Estimates, from a fitted model

For each compound: ML-estimated fundamental band gap [eV]; ML-estimated average atomic volume [Å^3]; ML-estimated enthalpy of formation from the elements [eV/atom]; ML-estimated highest zone-centre phonon frequency [cm⁻¹]
selenium disulfide = 2.21 25.9 0.00 430
RbPr0.7Nd0.3S2 = 3.43 29.4 -2.1 260
LiInAl3.2Ga0.8Se8 = 2.78 24.7 -1.0 450
Na0.95Li0.05CuAsO4 = 2.78 12.47 -1.5 930
AgBi3F10 = 3.90 14.12 -2.2 480
Cs3Bi1.35Sb0.65Br9 = 2.43 38.5 -1.3 200
BGaS9Tm4 = 2.61 20.2 -1.8 640
Ba2.72Sr1.28P2O = 1.35 29.2 -1.7 340